## CaP15(1-10) (P-1, #2)
ML-r²SCAN+rVV10 results
work function: 4.51 eV

## Ba4CuO2(O2)3 (Cc, #9)
ML-r²SCAN+U+rVV10 results
estimated band gap: 0.56 eV

## PdS (P4_2/mmc, #131), interstitial hydrogen atom, in the growth that favours it most
ML-r²SCAN with HSE06 band edges results
remark: further charges may be stable
formation energy with Fermi level in mid gap: 0.45 eV

## BiTi8O7(010) (Cmmm) with a Ti(10-10) (P6_3/mmc) overlayer
ML-r²SCAN+rVV10 results
remark: this method failed a lab check
work of separation: 3.39 J/m²